ML-r²SCAN predicts that silver germanide (Ag8Ge) [I4/mmm, No. 139] has a predicted E_gap of 0.00 eV. ML-r²SCAN+rVV10 gives Au2Rh3Pd3Bi12Sr2 [I-42m, No. 121] a bulk modulus of 78 GPa. ML-r²SCAN+rVV10 gives a film of body-centered tetragonal In(101) on hexagonal Ti3Se4(10-10) (remark: this method failed a lab check) an interface separation energy of 1.12 J m⁻². ML-r²SCAN+rVV10 predicts that non-crystalline tantalum titanium hafnium oxide (Ta0.72Ti0.17Hf0.11O2.36) (remark: a learned potential made the glass) has a ΔEf of -3.14 eV/atom.